Estimated by a model fitted to DFT

1. Pm-3m LaZn(110) on P4/mbm Nb3Si2(100): ML-predicted r²SCAN+rVV10 work of separation (WoS) 2.85 J m⁻²
2. Pm-3m Sc3InN(110) on P63/mmc MnBi(10-10): ML-predicted r²SCAN+rVV10 work of separation (WoS) 2.07 J m⁻²
3. Fm-3m AcH2(110) on P21/m TiS3(001): ML-predicted r²SCAN+rVV10 (remark: this method failed a lab check: work of separation) work of separation (WoS) 1.77 J m⁻²
4. F-43m NiMnSb(100)/I4/mcm Ta2Si(101) junction: ML-predicted r²SCAN+rVV10 work of separation (WoS) 3.97 J m⁻²
5. P4/mmm FePt(101)/Fm-3m Pd(100) junction: ML-predicted r²SCAN+rVV10 work of separation (WoS) 3.79 J m⁻²
6. Pm-3m PaIr3(100)/F-43m NiMnSb(110) junction: ML-predicted r²SCAN+rVV10 work of separation (WoS) 3.95 J m⁻²
7. Imm2 Cu2SnTe3(010)/R-3m CuInO2(01-12) junction: ML-predicted r²SCAN+rVV10 (remark: this method failed a lab check: work of separation) work of separation (WoS) 0.79 J m⁻²
8. P6/mmm YB2(10-11)/Fm-3m Ar(100) junction: ML-predicted r²SCAN+rVV10 (remark: this method failed a lab check: work of separation) work of separation (WoS) 0.22 J m⁻²
9. Pnma ZrPtGe(001)/I-4 Ni3P(110) junction: ML-predicted r²SCAN+rVV10 work of separation (WoS) 2.81 J m⁻²
10. Im-3m Cr(111)/Pm-3m Pd3Sn(111) junction: ML-predicted r²SCAN+rVV10 work of separation (WoS) 3.1 J m⁻²
11. P4/mmm FePt(100) on Fm-3m HfB12(100): ML-predicted r²SCAN+rVV10 work of separation (WoS) 4.66 J m⁻²
12. Cmcm BaPd(010) on Pnnm NiSb2(010): ML-predicted r²SCAN+rVV10 work of separation (WoS) 1.43 J m⁻²